Values estimated by a neural network for known or invented materials:

Calculations on cubic CuSnSb (space group F4̄3m) with ML-r2SCAN yield a plasma frequency of 4.79 eV.
With ML-r2SCAN, we obtain for monoclinic Pd₂Sr₅ (space group C2/m) a plasma frequency of 2.41 eV.
With ML-r2SCAN, we obtain for orthorhombic Y₂Sc₂ZnNi₁₁ (space group Amm2) a plasma frequency of 2.78 eV.
With ML-r²SCAN+rVV10, we obtain for Y8GaTe4Se3 (space group R-3m) a plasma frequency of 3.01 eV.
Calculations on Ir3Fe (space group Cmmm) with ML-r2SCAN yield a plasma frequency of 5.79 eV.
With ML-r2SCAN, we obtain for orthorhombic V₃Y₃Pt₂ (space group Immm) a plasma frequency of 2.44 eV.
With ML-r2SCAN, we obtain for cubic Al₃Ag₄SnAu₈ (space group F4̄3m) a plasma frequency of 6.14 eV.
Calculations on triclinic CaCoSe₄ (space group P1) with ML-r2SCAN yield a plasma frequency of 0.97 eV.